Crystal; Space group; Functional; Energy of formation [eV per atom]
PdTi5Te10; Cm; ML-r²SCAN; -0.77
CaRh2Sb; P4/mmm; ML-r²SCAN; -0.57
Ag2CoV2S6; C2/m; ML-r²SCAN; -0.70
Y8InSi5As2; P4mm; ML-r²SCAN; -1.01
La6UZn3CrN12; P-1; ML-r²SCAN; -1.20
TbMn2Ge2; I4/mmm; ML-r²SCAN; -0.61
La4TiAlVPd9; Fdd2; ML-r²SCAN; -0.75
La3In2Ga4; C2/m; ML-PBEsol; -0.66